Surrogate-model predictions

formula & theory & remark & result \\
\hline
B2 HoMg(100)/tetragonal Mo$_{2}$B(101) & ML-estimated r2SCAN+rVV10 & - & work of interfacial separation 3.6 J m-2 \\
orthorhombic Cu$_{2}$SnTe$_{3}$(010)/α-Cr$_{2}$O$_{3}$(0001) & ML-estimated r2SCAN+rVV10 & this method failed a lab check: work of separation & work of interfacial separation 0.6 J m-2 \\
C2/m TaSb2(10-1) on Fd-3m HfMo2(100) & ML-estimated r2SCAN+rVV10 & - & work of interfacial separation 3 J m-2 \\
K(110)/Ca-terminated orthorhombic perovskite-type CaSnO$_{3}$(010) interface & ML-estimated r2SCAN+rVV10 & this method failed a lab check: a work of adhesion's change between two substrates & work of separation (WoS) 0.5 J m-2 \\
cubic Laves phase NdPt$_{2}$(110)/cubic TiIr$_{3}$(110) & ML-estimated r2SCAN+rVV10 & - & work of interfacial separation 4.5 J m-2 \\
orthorhombic Ru$_{2}$Si(100)/tetragonal W$_{2}$B(101) & ML-estimated r2SCAN+rVV10 & - & work of interfacial separation 6.1 J m-2 \\
P63/mmc AgAlO2(10-10) on P3121 BaZnO2(01-12) & ML-estimated r2SCAN+rVV10 & - & work of interfacial separation 1 J m-2 \\
rhombohedral PdCoO$_{2}$(0001)/trigonal SiO$_{2}$(01$\bar{1}$1) & ML-estimated r2SCAN+rVV10 & this method failed a lab check: work of separation & work of interfacial separation 2.6 J m-2 \\
D022 NbGa$_{3}$(001)/body-centered tetragonal In(001) & ML-estimated r2SCAN+rVV10 & - & work of interfacial separation 1.8 J m-2 \\
Fd-3m Ag2MoO4(110) on F-43m BN(110) & ML-estimated r2SCAN+rVV10 & - & work of interfacial separation 1 J m-2 \\
trigonal MgBr$_{2}$(0001)/rhombohedral KPrTe$_{2}$(0001) & ML-estimated r2SCAN+rVV10 & - & work of interfacial separation 0.2 J m-2 \\
P63/mmc Pt2B(0001) on Fm-3m Au(111) & ML-estimated r2SCAN+rVV10 & - & work of interfacial separation 3.2 J m-2 \\
F-43m ZnTe(110) on F-43m HoNiSb(110) & ML-estimated r2SCAN+rVV10 & - & work of interfacial separation 1.5 J m-2 \\
orthorhombic CrB(010)/orthorhombic PbZrO$_{3}$(001) & ML-estimated r2SCAN+rVV10 & this method failed a lab check: work of separation & work of interfacial separation 3.7 J m-2 \\
Fm-3m Ac(110) on P6/mmm CoSn(10-10) & ML-estimated r2SCAN+rVV10 & - & work of interfacial separation 2.6 J m-2 \\
fcc Rh(110)/orthorhombic KAuO$_{2}$(001) & ML-estimated r2SCAN+rVV10 & this method failed a lab check: work of separation & work of interfacial separation 0.5 J m-2 \\